Estimates for ideal, clean interfaces

orthorhombic Y4C5(110) with a hexagonal Lu(10-10) overlayer by estimated r2SCAN+rVV10 → work of separation 2.38 J/m²
cubic GeTe(111) with a hexagonal LiPd(10-11) overlayer by estimated r2SCAN+rVV10 (remark: this method failed a lab check: work of separation) → work of separation 1.75 J/m²
tetragonal PbTiO3(100) with a rhombohedral NaHoS2(0001) overlayer by estimated r2SCAN+rVV10 → work of separation 0.84 J/m²
W(100) [Im-3m] with a cubic V(110) overlayer by estimated r2SCAN+rVV10 → work of separation 5.53 J/m²
cubic ZrO2(111) with a rhombohedral SrSn2As2(0001) overlayer by estimated r2SCAN+rVV10 (remark: this method failed a lab check: work of separation) → work of separation 0.31 J/m²
Ca(001) on C-ended WC(0001) (tungsten carbide structure) by estimated r2SCAN+rVV10 (remark: this method has passed no lab check, and failed one on pairs that react) → work of separation 3.63 J/m²
P63/mmc Nd(0001) on Fm-3m Ir2P(110) by estimated r2SCAN+rVV10 → work of separation 3.91 J/m²
Cmcm Pd3Te2(010) on I-42d MgGeP2(110) by estimated r2SCAN+rVV10 (remark: this method failed a lab check: work of separation) → work of separation 1.15 J/m²
cubic CuI(111)A with a cubic NiAl(111) overlayer by estimated r2SCAN+rVV10 (remark: this method failed a lab check: work of separation) → work of separation 1.63 J/m²
cubic Cu(111) with a rhombohedral Ni3S2(01-12) overlayer by estimated r2SCAN+rVV10 → work of separation 2.47 J/m²
I4/mcm Ir3Si(110) on Fd-3m NdPt2(110) by estimated r2SCAN+rVV10 → work of separation 4.18 J/m²
P63/mmc Mg3BN3(10-10) on I-42d CuAlSe2(101) by estimated r2SCAN+rVV10 → work of separation 1.13 J/m²